Surrogate-model predictions

Compound, Method, Remark, Work of separation [J/m²]
ScGe(010)/Th3N4(0001) junction, surrogate r²SCAN+rVV10, this method failed a lab check: work of separation, 1.53
K(110)/Na3OCl(110) junction, surrogate r²SCAN+rVV10, this method failed a lab check: work of separation, 0.36
NdPt2(100)/ZrRu(110) junction, surrogate r²SCAN+rVV10, -, 3.5
P-3m1 Ti2O(10-10) on R-3m Th3N4(01-15), surrogate r²SCAN+rVV10, this method failed a lab check: work of separation, 2.23
PtSi(100)/GeSe(100) junction, surrogate r²SCAN+rVV10, this method failed a lab check: work of separation, 1.1
CoB(110)/CaMoO4(101) junction, surrogate r²SCAN+rVV10, this method failed a lab check: work of separation, 1.2
Pm-3m FeRh(100) on C2/m CoGe(110), surrogate r²SCAN+rVV10, -, 4.43
Cmcm Fe3Al2Si4(001) on P-3m1 PtS2(0001), surrogate r²SCAN+rVV10, this method failed a lab check: work of separation, 1.9
NbIr3(100)/Bi2TeO6(010) junction, surrogate r²SCAN+rVV10, this method failed a lab check: work of separation, 3.17
Cu3VS4(110)/LaFeO3(100) junction, surrogate r²SCAN+rVV10, -, 1.01
MoSe2(0001)/LaRhO3(110) junction, surrogate r²SCAN+rVV10, -, 0.75
CsAuCl3(112)/DyCl3(021) junction, surrogate r²SCAN+rVV10, -, 0.16
TiN(100)/RuTe2(100) junction, surrogate r²SCAN+rVV10, this method failed a lab check: work of separation, 0.81
R-3c Ni3C(11-23) on P4/mbm Nb3Si2(100), surrogate r²SCAN+rVV10, -, 4.62
NbAs(001)/MoP(10-11) junction, surrogate r²SCAN+rVV10, -, 4.52
Fm-3m HgPo(110) on P42/ncm AuBr(001), surrogate r²SCAN+rVV10, this method failed a lab check: work of separation, 0.34
TiGe2(010)/Cu2GeTe3(010) junction, surrogate r²SCAN+rVV10, -, 1.04
Pt2Ge(10-10)/CaMg2As2(10-11) junction, surrogate r²SCAN+rVV10, this method failed a lab check: work of separation, 1.72
rhombohedral InSe(0001)/Bi2O2S(021) junction, surrogate r²SCAN+rVV10, -, 0.26
TiSi2(010) (Cmcm)/Ni3Si(110) junction, surrogate r²SCAN+rVV10, -, 5.1
PdSb2(110)/V3Ge(110) junction, surrogate r²SCAN+rVV10, -, 3.92
Fm-3m Ag(110) on Fm-3m CaO(100), surrogate r²SCAN+rVV10, this method failed a lab check: work of separation, 0.72
Be(0001)/Si3N4(10−10) (α-silicon nitride type) interface, surrogate r²SCAN+rVV10, this method failed its lab check, 2.43
In(110)/Nb4N5(001) junction, surrogate r²SCAN+rVV10, -, 1.04
P-3m1 TiTe2(0001) on Pnma LaRhO3(110), surrogate r²SCAN+rVV10, this method failed a lab check: work of separation, 0.72
Pm-3m Ti3AlN(100) on P4/mmm NbIr(101), surrogate r²SCAN+rVV10, -, 3.84
BaO2(001)/La2TiO5(001) junction, surrogate r²SCAN+rVV10, -, 1.14
Pm-3m ZrRh3(110) on P63/mmc Hf(10-11), surrogate r²SCAN+rVV10, -, 5.58
Pt3Te4(0001)/AlB2-type YSi2(10-10) junction, surrogate r²SCAN+rVV10, -, 0.57
CaAg(111)/Ge(110) junction, surrogate r²SCAN+rVV10, this method failed a lab check: work of separation, 1.93
NiSi(001)/YAg(100) junction, surrogate r²SCAN+rVV10, -, 3.82
Sr2NI(11-20)/BiOBr(001) junction, surrogate r²SCAN+rVV10, -, 0.4